This thesis concerns CeInC, which has an ML-estimated average volume per atom of 21 Å^3.